Estimates, from a fitted model

# ML-estimated volume per atom [Å³]; ML-estimated Young's modulus [gigapascals]; ML-estimated bulk modulus [GPa]; ML-estimated heat conductivity [W/mK]; ML-estimated highest zone-center phonon frequency [cm⁻¹]
TlCu2Se1.84S0.16 = 21 42 40.9 5.1 250
orthorhombic MnSr₂Te₃ (space group Pnma) = 33 51 36.6 1.47 180
CaMgSb2 = 28 59 41.8 1.78 250
Pb₄SI₆ = 37 23 18.6 0.335 180
Co₂Ba₃SO₅ = 17.8 90 75 1.71 720
SbPt₂ = 17.7 110 178 14.3 190
CuC₂S₂O₆Cl₆ = 18.7 18 12.3 1.86 1700
Cr₂Re₂Er = 16.2 170 183 19.4 310